Hf3Cu in contact with amorphous SiO2 / ML-r2SCAN (remark: a learned potential made the glass) / unrelaxed work of separation 2.85 J/m²
crystalline AlV on amorphous HfO2 / ML-r2SCAN (remark: a learned potential made the glass) / unrelaxed work of separation 2.51 J/m²
VHf in contact with amorphous Al2O3 / ML-r2SCAN (remark: a learned potential made the glass) / unrelaxed work of separation 3.79 J/m²
PbTi in contact with amorphous ZrO2, interfacial oxygen 7 nm⁻² / ML-r2SCAN (remark: a learned potential made the glass) / unrelaxed work of separation 3.47 J/m²
crystalline MoZrC2 in contact with amorphous HfO2 / ML-r2SCAN (remark: a learned potential made the glass) / unrelaxed work of separation 1.73 J/m²
Al3Ta in contact with amorphous Al2O3 / ML-r2SCAN (remark: a learned potential made the glass) / unrelaxed work of separation 1.57 J/m²
crystalline TaNbC2 in contact with amorphous ZrO2 / ML-r2SCAN (remark: a learned potential made the glass) / unrelaxed work of separation 1.93 J/m²
crystalline Ta3ZrN4 in contact with amorphous HfO2 / ML-r2SCAN (remark: a learned potential made the glass) / unrelaxed work of separation 1.16 J/m²
crystalline Ti3Os in contact with amorphous HfO2 / ML-r2SCAN (remark: a learned potential made the glass) / unrelaxed work of separation 4.26 J/m²
YHf in contact with amorphous ZrO2 / ML-r2SCAN (remark: a learned potential made the glass) / unrelaxed work of separation 4.37 J/m²
crystalline NbAlC2 in contact with amorphous SiO2 / ML-r2SCAN (remark: a learned potential made the glass) / unrelaxed work of separation 1.64 J/m²
Ru3Zr in contact with amorphous HfO2 / ML-r2SCAN (remark: a learned potential made the glass) / unrelaxed work of separation 2.96 J/m²
Hf3O in contact with amorphous ZrO2 / ML-r2SCAN (remark: a learned potential made the glass) / unrelaxed work of separation 3.96 J/m²
MnNb in contact with amorphous HfO2, interfacial oxygen 4.5 nm⁻² / ML-r2SCAN (remark: a learned potential made the glass) / unrelaxed work of separation 3.27 J/m²
AlSr on amorphous HfO2 / ML-r2SCAN (remark: a learned potential made the glass) / unrelaxed work of separation 2.21 J/m²
crystalline CrRh in contact with amorphous HfO2 / ML-r2SCAN (remark: a learned potential made the glass) / unrelaxed work of separation 2.53 J/m²
Ir3Lu on amorphous ZrO2 / ML-r2SCAN (remark: a learned potential made the glass) / unrelaxed work of separation 3.36 J/m²
Tc3Ti in contact with amorphous SiO2 / ML-r2SCAN (remark: a learned potential made the glass) / unrelaxed work of separation 1.95 J/m²
IrRh in contact with amorphous SiO2 / ML-r2SCAN (remark: a learned potential made the glass) / unrelaxed work of separation 0.56 J/m²
Mg3Bi in contact with amorphous HfO2 / ML-r2SCAN (remark: a learned potential made the glass) / unrelaxed work of separation 1.79 J/m²
crystalline Hf3TiN4 in contact with amorphous Al2O3, interfacial oxygen 2 nm⁻² / ML-r2SCAN (remark: a learned potential made the glass) / unrelaxed work of separation 3.69 J/m²
Ru3Au in contact with amorphous ZrO2 / ML-r2SCAN (remark: a learned potential made the glass) / unrelaxed work of separation 1.20 J/m²
crystalline Al in contact with amorphous ZrO2, interfacial oxygen 4.5 nm⁻² / ML-r2SCAN (remark: a learned potential made the glass) / unrelaxed work of separation 3.33 J/m²
crystalline Ir3Zr in contact with amorphous Al2O3 / ML-r2SCAN (remark: a learned potential made the glass) / unrelaxed work of separation 2.78 J/m²